Estimates from a network trained on simulations for known or invented materials (not first-principles results).

Q: What does ML-DFT (r2SCAN) give for Co2Ge (I4/mcm)?
A: The B$_{0}$ is 169 GPa.